Output of a DFT surrogate for real and hypothetical materials:

Within ML-r2SCAN+rVV10 with HSE06 band edges, Se<sub>As</sub> in tetragonal As<sub>2</sub>SeTe<sub>2</sub> in P4<sub>2</sub>/nmc (remark: further charges may be stable) is found to have a transition level above valence band (0/-1) of 0.30 eV. Within ML-HSE06, monoclinic Zn<sub>3</sub>Be<sub>2</sub>S<sub>5</sub> in Cm is found to have an estimated band gap of 4.17 eV. Within ML-r²SCAN, the (001) surface of Zr5Bi5O6 in Pmmm is found to have a work function of 4.48 eV. Within ML-HSE06, Ba<sub>Te</sub> in orthorhombic LiInTeSe in I2<sub>1</sub>2<sub>1</sub>2<sub>1</sub> (remark: further charges may be stable) is found to have a transition level above valence band (0/-1) of 1.88 eV. Within ML-r2SCAN+rVV10, melt-quenched amorphous B<sub>71</sub>O<sub>10</sub>C<sub>9</sub>N<sub>10</sub> (mass density 2.464 g cm⁻³) (remark: a learned potential made the glass) is found to have a Young's modulus of 313 GPa. triclinic Ca<sub>7</sub>Cd(O<sub>2</sub>)<sub>8</sub> in P1 was studied in ML-r2SCAN, quasi-harmonic to first order, where its mean linear thermal expansion at 300 K by r2SCAN equals 12.7 10⁻⁶/K. triclinic Sb<sub>7</sub>CuIn<sub>4</sub>Ta<sub>3</sub>ReO<sub>28</sub> in P1 was studied in ML-HSE06, where its estimated band gap equals 1.60 eV. A (101) slab of triclinic MgFe<sub>11</sub>O<sub>18</sub> in P1 was studied in ML-r2SCAN+U, where its surface energy equals 1.20 J/m². Within ML-r2SCAN+rVV10, Cs8SiP3Se20 in P-421m (at 300 K) is found to have an isotopically pure lattice thermal conductivity of 0.279 W/(m K). an In(101) contact to LiTa<sub>3</sub>O<sub>8</sub>(110) was studied in ML-r2SCAN+rVV10 with HSE06 band edges (remark: this method failed a lab check), where its electron barrier equals 0.24 eV. Within ML-r2SCAN+rVV10, F-43m ZnSe(110) on I-42d CuGaS2(110) (remark: this method failed a lab check) is found to have a work of separation of 0.93 J/m². Within ML-r²SCAN, rhombohedral Na<sub>3</sub>Hf<sub>2</sub>Ti<sub>4</sub>Nb<sub>3</sub>W<sub>3</sub>O<sub>30</sub> in R3 is found to have a static permittivity of 43.8.